Machine-learning estimates, not calculations

According to ML-predicted hybrid DFT (HSE06), Br diffusing interstitially in CdTe (cadmium telluride) (q = -1) has a migration barrier of 0.92 eV.

According to ML-predicted hybrid DFT (HSE06), the $\mathrm{F_{O}}$–$\mathrm{O_{i}}$ pair in alpha-aluminum oxide (space group R-3c) (remark: shallow levels aren't counted) has a transition level above valence band (-1/-3) of 8.06 eV.